Surrogate-model predictions

ML-predicted r2SCAN+rVV10 predicts that the titanium dioxide (100) [P42/mnm]/Cs2HgO2 (101) interface has a work of separation of 0.3 J m-2.
ML-predicted r2SCAN+rVV10 gives the palladium monosilicide (111)/niobium digermanide (10-10) interface a work of separation of 2.61 J m-2.
ML-predicted r2SCAN+rVV10 gives the dimolybdenum carbide (101)/calcium magnesium nitride (0001) interface (remark: this method failed a lab check: work of separation) a work of separation of 2.4 J m-2.
ML-predicted r2SCAN+rVV10 gives the YCu5 (0001)/FeAl3Si2 (001) interface a work of separation of 3.4 J m-2.
ML-predicted r2SCAN+rVV10 predicts that the magnesium tetraboride (100)/RbNdSe2 (0001) interface has a work of separation of 0.56 J m-2.
ML-predicted r2SCAN+rVV10 predicts that the CaMg2Bi2 (0001)/scandium nitride (100) interface has a work of separation of 0.85 J m-2.
ML-predicted r2SCAN+rVV10 gives R-3c Ti2O3(01-12) on Pca21 HfO2(210) (remark: this method failed a lab check: work of separation) a work of separation of 2.28 J m-2.
ML-predicted r2SCAN+rVV10 gives the aluminum (111)/carbon (0001) (graphite type) interface (remark: this method failed its lab check) a work of separation of 0.22 J m-2.
ML-predicted r2SCAN+rVV10 gives the indium (110)/silver gallium telluride (101) interface (remark: this method failed a lab check: work of separation) a work of separation of 0.72 J m-2.
ML-predicted r2SCAN+rVV10 gives Im-3m W(100) on P-43m Cu3TaS4(100) (remark: this method failed a lab check: work of separation) a work of separation of 2.47 J m-2.
ML-predicted r2SCAN+rVV10 predicts that the Pd3Sn (100)/Zr3Al3C5 (0001) interface has a work of separation of 4.01 J m-2.
ML-predicted r2SCAN+rVV10 gives Pm-3m ErMg(111) on Cmcm CaAg(010) a work of separation of 1.53 J m-2.
ML-predicted r2SCAN+rVV10 gives the TmTl (100)/Cr5B3 (112) interface a work of separation of 3.71 J m-2.
ML-predicted r2SCAN+rVV10 gives the Y2BiO2 (103)/Sm2O2Te (103) interface (remark: this method failed a lab check: work of separation) a work of separation of 1.6 J m-2.
ML-predicted r2SCAN+rVV10 gives C2/c BiVO4(010) on Pca21 HfO2(100) a work of separation of 2.32 J m-2.
ML-predicted r2SCAN+rVV10 predicts that the potassium (100)/iron disulfide (100) interface (remark: this method failed a lab check: work of separation) has a work of separation of 0.96 J m-2.
ML-predicted r2SCAN+rVV10 predicts that the PdCoO2 (01-15)/zinc oxide (10-10) interface (remark: this method failed a lab check: work of separation) has a work of separation of 1.61 J m-2.
ML-predicted r2SCAN+rVV10 predicts that Fd-3m LaRh2(111) on P63/mmc MoS2(0001) (remark: this method failed a lab check: work of separation) has a work of separation of 1.51 J m-2.
ML-predicted r2SCAN+rVV10 predicts that the scandium diboride (0001)/lithium telluride (111) interface (remark: this method failed a lab check: work of separation) has a work of separation of 0.96 J m-2.
ML-predicted r2SCAN+rVV10 gives the gadolinium niobate (010)/sodium bifluoride (01-12) interface a work of separation of 0.64 J m-2.
ML-predicted r2SCAN+rVV10 predicts that P63/mmc Mg(0001) on P21/c La2Si2O7(011) (remark: this method failed a lab check: work of separation) has a work of separation of 0.86 J m-2.
ML-predicted r2SCAN+rVV10 predicts that the Ca4Bi2O (001)/SrGd2O4 (001) interface has a work of separation of 0.74 J m-2.
ML-predicted r2SCAN+rVV10 predicts that the SrMg (110)/tantalum nitride (10-10) [P-6m2] interface has a work of separation of 1.95 J m-2.
ML-predicted r2SCAN+rVV10 gives F-43m NiMnSb(100) on R-3m PtCoO2(0001) a work of separation of 5.02 J m-2.